Neural-network predictions for known or invented materials.

According to ML-r2SCAN+rVV10, Rb2Mg3S4 (#13) has an effective mass (holes) of 2.17 m_0.